{"compound": "lutetium bismuth sulfide (Lu3BiS6)", "space_group": "Ia-3", "method": "ML-r2SCAN+rVV10", "remark": "without LO-TO splitting", "top zone-centre optical mode [1/cm]": 324}